{"formula": "Fe(110) in contact with ZnF2(100)", "xc": "ML-r2SCAN+rVV10 with HSE06 band edges", "barrier height Φ_Bn [eV]": 1.75}
{"formula": "Sc3Ti5Ni8", "sg": "Pm-3m", "xc": "ML-r²SCAN", "unscreened plasma frequency ω_p from the r²SCAN functional [eV]": 4.39}